Estimates for ideal, clean interfaces

ML-r2SCAN+rVV10 run on film of LaZn5(0001) on TbMg(100) finished: work of separation per unit area = 2.62 J/m²
ML-r2SCAN+rVV10 run on Immm Nb3B4(001) on P42/mnm TaO2(110) finished: work of separation per unit area = 2.55 J/m²
ML-r2SCAN+rVV10 run on film of Al(100) on MgB9N(0001) (remark: this method failed a lab check: work of separation) finished: work of separation per unit area = 2.16 J/m²
ML-r2SCAN+rVV10 run on film of LaRh2(111) on Ta(110) finished: work of separation per unit area = 3.33 J/m²
ML-r2SCAN+rVV10 run on film of As2O5(100) on PbS(100) finished: work of separation per unit area = 1.28 J/m²
ML-r2SCAN+rVV10 run on CuZn(110) on YB-ended YB2(11−21) (aluminium diboride structure) (remark: this method has passed no lab check, and failed one on pairs that react) finished: interface separation energy = 2.63 J/m²
ML-r2SCAN+rVV10 run on film of SrBr2(100) on LaOS(110) finished: work of separation per unit area = 0.84 J/m²
ML-r2SCAN+rVV10 run on F-43m AgI(110) on P42/mnm SnO2(100) finished: work of separation per unit area = 0.47 J/m²
ML-r2SCAN+rVV10 run on film of Mo2N(001) on Ti3Al(10-10) finished: work of separation per unit area = 4.21 J/m²
ML-r2SCAN+rVV10 run on film of NiSb(10-11) on CsCl(110) (remark: this method failed a lab check: work of separation) finished: work of separation per unit area = 0.59 J/m²
ML-r2SCAN+rVV10 run on film of TiSb2(101) on TmMg(110) finished: work of separation per unit area = 2.32 J/m²
ML-r2SCAN+rVV10 run on film of ZrSi(111) on Po(100) finished: work of separation per unit area = 1.13 J/m²
ML-r2SCAN+rVV10 run on film of V2AlC(10-10) on Cu2ZnGeSe4(101) (remark: this method failed a lab check: work of separation) finished: work of separation per unit area = 1.58 J/m²
ML-r2SCAN+rVV10 run on P213 CoSi(100) on Pm-3m ScRh3(100) finished: work of separation per unit area = 4.34 J/m²
ML-r2SCAN+rVV10 run on film of AgScO2(0001) on BaH2(001) finished: work of separation per unit area = 2.34 J/m²
ML-r2SCAN+rVV10 run on film of Cu(100) on Li3Sb(110) (remark: this method failed a lab check: work of separation) finished: work of separation per unit area = 1.67 J/m²
ML-r2SCAN+rVV10 run on Pm-3m NbO(100) on Fm-3m NdSe(100) finished: work of separation per unit area = 2.37 J/m²
ML-r2SCAN+rVV10 run on I41md TaAs(103) on P-3m1 Mg3Sb2(0001) (remark: this method failed a lab check: work of separation) finished: work of separation per unit area = 1.13 J/m²
ML-r2SCAN+rVV10 run on film of HfSiS(001) on In(110) finished: work of separation per unit area = 0.41 J/m²
ML-r2SCAN+rVV10 run on film of Co2MnSi(110) on PtSn2(110) finished: work of separation per unit area = 2.46 J/m²
ML-r2SCAN+rVV10 run on film of Al(110) on Zr(0001) finished: work of separation per unit area = 3.39 J/m²
ML-r2SCAN+rVV10 run on Ni(001) coating on BaF2(110) (fluorite type) (remark: this method failed a lab check: a work of adhesion's change between two substrates) finished: interface separation energy = 0.59 J/m²
ML-r2SCAN+rVV10 run on Rh(111) coating on Mo2C(101) (ζ-Fe2N type) (remark: this method has passed no lab check, and failed one on pairs that react) finished: interface separation energy = 4.53 J/m²
ML-r2SCAN+rVV10 run on film of TiTc(110) on Li3NbO4(110) (remark: this method failed a lab check: work of separation) finished: work of separation per unit area = 1.12 J/m²
ML-r2SCAN+rVV10 run on film of PaN(111) on LaGa2(0001) finished: work of separation per unit area = 3.07 J/m²
ML-r2SCAN+rVV10 run on La(111) coating on TiO2(100) (rutile structure) (remark: this method failed a lab check: a work of adhesion's change between two substrates) finished: interface separation energy = 2.06 J/m²
ML-r2SCAN+rVV10 run on P21/m HfTe3(001) on Im-3m W(110) finished: work of separation per unit area = 1.77 J/m²
ML-r2SCAN+rVV10 run on film of NdCd(100) on Sr3P2O8(01-12) (remark: this method failed a lab check: work of separation) finished: work of separation per unit area = 1.03 J/m²
ML-r2SCAN+rVV10 run on film of Co2FeAl(110) on NbP(103) finished: work of separation per unit area = 3.37 J/m²
ML-r2SCAN+rVV10 run on film of Ru(10-11) on KErTe2(10-14) (remark: this method failed a lab check: work of separation) finished: work of separation per unit area = 1.76 J/m²
ML-r2SCAN+rVV10 run on Pca21 PtGeSe(010) on Fm-3m CsF(100) finished: work of separation per unit area = 0.29 J/m²
ML-r2SCAN+rVV10 run on film of hexagonal MoTe2(0001) on HfGeO4(112) finished: work of separation per unit area = 0.52 J/m²